Task: estimate the ML-r²SCAN+rVV10 result for AlBi4RhS9 (space group R3m).
Answer: phonon free energy F_ph(50 K) 33.7 meV/atom

Q: What does ML-r²SCAN+rVV10 give for the lithium actinium indium selenide LiAc₃In₂Se₈ (space group F-43m)?
A: The m_h* (DOS) is 3.27 mₑ.

Q: What does ML-r²SCAN give for the (010) surface of La3Au4Ge4 (space group Immm)?
A: The mean tensile surface stress (τ_11 + τ_22)/2 is 0.95 N/m.

Q: What does ML-r²SCAN give for the lithium zinc hydride Li₂ZnH₄ (space group Pnma)?
A: The bulk modulus is 32 GPa.

Task: estimate the ML-r²SCAN+rVV10 with HSE06 band edges result for Sr₃Ti₂O₇ (001) covered by NaF (100).
Answer: CBO (NaF − Sr₃Ti₂O₇) 1.75 eV

Q: What does ML-HSE give for C₁₀H₁₈Cl₂O₂ (space group P2₁)?
A: The estimated spin-orbit-corrected direct band-gap energy is 6.63 eV.

Q: What does ML-r²SCAN give for RbHfAsSe (space group P4/nmm)?
A: The lowest plasmon energy is 7.5 eV.

Q: What does ML-r²SCAN+U give for CrTaO3 (space group P-1)?
A: The ω_max is 762 cm^-1.

Q: What does ML-r²SCAN shifted to the HSE06 gap give for Nd4GaSbS9 (space group C2/m)?
A: The direct optical absorption onset E_onset at 1 μm⁻¹ is 2.86 eV.

Q: What does ML-r²SCAN give for the iridium palladium antimonide IrPd₂Sb₈ (space group P3m1)?
A: The absorptive part of the interband relative permittivity at 1.5 eV is 35.3.

Task: estimate the ML-r²SCAN result for Sc3PdAg2 (space group P4/mmm).
Answer: absorptive part of the interband relative permittivity at 3 eV 6.37

Q: What does ML-r²SCAN+rVV10 and r²SCAN give for Ca₂GeS₄ (space group Ama2)?
A: The polaronic binding energy of a conduction electron is 65 meV.